Estimates from a network trained on simulations for known or invented materials:

| formula | symmetry | case | theory | remark | result |
|---|---|---|---|---|---|
| SnAgLa | P-62m | - | ML-r2SCAN | - | resistivity at 300 K 63 μΩ cm |
| GaH6B | C2/c | Ga–B antisite pair, charge: 0 | ML-r2SCAN | - | energy to exchange two nearby atoms 1.59 eV |
| GaLiK2P2 | Ibam | - | ML-r²SCAN+rVV10 | - | electron effective mass 0.77 m_e |
| PtGa2ZnBa | Imma | - | ML-r2SCAN | - | formation energy -0.61 eV/atom |
| CdAg2GeS4 | Pmn2_1 | Ge-site Al | ML-HSE06 | further charges may be stable | transition level above valence band (0/-1) 0.12 eV |
| CrIn2Te4 | P-3m1 | - | ML-HSE06 | - | estimated band gap 0.00 eV |
| Ga2CO | I-42d | (001) surface | ML-r2SCAN | - | ionization potential 5.10 eV |
| MoNaFr2I6 | Fm-3m | - | ML-r²SCAN+U+rVV10 | - | hole mass 1.40 m_e |
| trigonal Sm2O2S (01-11)/hexagonal InN (11-20) junction | - | - | ML-r²SCAN+rVV10 | this method failed a lab check | work of separation 1.27 J/m² |
| In0.5Ga0.5As0.9375Sb0.0625/Mg0.25Zn0.75Se heterojunction (substrate: Cd0.9375Mg0.0625S(110)) | - | - | ML-HSE06 + spin-orbit coupling | this method failed a lab check | electron barrier from the first layer into the second 0.49 eV |
| CaGe2O5 | Cmcm | (010) surface | ML-r2SCAN | - | ionization potential 6.80 eV |
| PtIrTe4 | P-62c | (10-11) surface | ML-r²SCAN+rVV10 | - | surface energy 0.70 J/m2 |
| (100)-oriented W10Ca14Sr5 surface | Fd-3m | - | ML-r2SCAN | - | work function 2.67 eV |
| ScAuMgO3 | R3m | Mg vacancy | ML-r²SCAN with HSE06 band edges | further charges may be stable | transition level above valence band (0/-1) 0.25 eV |
| Ga0.6875In0.3125As/In0.5625Al0.4375As0.6875Sb0.3125 heterojunction (substrate: GaAs(001)) | - | - | ML-HSE06 + spin-orbit coupling | this method failed a lab check | hole barrier from the first layer into the second -0.35 eV |
| Ge/Al0.0625Ga0.9375P0.6875Sb0.3125 heterojunction (substrate: Si(110)) | - | - | ML-HSE06 + spin-orbit coupling | this method failed a lab check | hole barrier from the first layer into the second 0.44 eV |
| cubic LaZn (110)/monoclinic TiO (20-1) junction | - | - | ML-r²SCAN+rVV10 | this method failed a lab check | work of separation 1.90 J/m² |
| β-Ga1.75In0.25O3/β-AlGaO3 heterojunction (substrate: β-AlGaO3(−201)) | - | - | an ML model of a dielectric-dependent hybrid + spin-orbit coupling | this method failed a lab check | hole barrier from the first layer into the second 0.41 eV |
| Bi2O3 | R-3m | Bi-site Ni, in the growth regime where the defect forms most readily | ML-r²SCAN+rVV10 with HSE06 band edges | further charges may be stable | formation energy with Fermi level in mid gap 1.10 eV |
| amorphous As24In22Ge10Te44 | - | - | ML-r²SCAN+rVV10 | a learned potential made the glass | formation energy -0.10 eV/atom |
| CsBaPaO4 | I4mm | - | ML-r2SCAN | - | hole mass 1.84 m_e |
| AlW3Hf2 | P-43m | - | ML-r2SCAN | - | shear modulus 66 GPa |
| Ba2LaSe3 | P-3m1 | - | ML-r²SCAN+rVV10 | - | bulk modulus 50.6 GPa |
| Li2GaAs | P-43m | neutral Ga vacancy, Ga-rich | ML-r2SCAN | - | formation energy 0.39 eV |